Estimates for ideal, clean interfaces

Task: estimate the ML-predicted r2SCAN+rVV10 result for RbTmS2 (0001) [R-3m] with a PdHg (111) [P4/mmm] overlayer (remark: this method failed a lab check: work of separation).
Answer: work of separation 0.46 J m⁻²

Q: What does ML-predicted r2SCAN+rVV10 give for TiTc (100) [Pm-3m] with a NiGe (001) [Pnma] overlayer?
A: The work of separation is 4.19 J m⁻².

Q: What does ML-predicted r2SCAN+rVV10 give for GeTe (110) [Fm-3m] with an YSi2 (101) [I41/amd] overlayer (remark: this method failed a lab check: work of separation)?
A: The work of separation is 1 J m⁻².

Task: estimate the ML-predicted r2SCAN+rVV10 result for Rb2Te (111) [Fm-3m] with a Co2AlSi2 (0001) [P-3m1] overlayer (remark: this method failed a lab check: work of separation).
Answer: work of separation 0.42 J m⁻²

Task: estimate the ML-predicted r2SCAN+rVV10 result for ScNiBi (100) [F-43m] with a GeTe (100) [Fm-3m] overlayer.
Answer: work of separation 1.74 J m⁻²

Task: estimate the ML-predicted r2SCAN+rVV10 result for Pm-3m NbO(100) on I41/amd Mo2N(001).
Answer: work of separation 5.07 J m⁻²

Q: What does ML-predicted r2SCAN+rVV10 give for WSi2 (001) [I4/mmm] with a HfSi (110) [Pnma] overlayer?
A: The work of separation is 2.86 J m⁻².

Q: What does ML-predicted r2SCAN+rVV10 give for Si3Ge (210) [P-4m2] [diamond structure (310)] with a LiH (100) [Fm-3m] overlayer?
A: The work of separation is 0.84 J m⁻².